Output of a DFT surrogate (not simulated directly).

Task: estimate the ML-DFT-HSE06 result for Ca4Ce4PN9 (space group Pc).
Answer: refractive index 2.84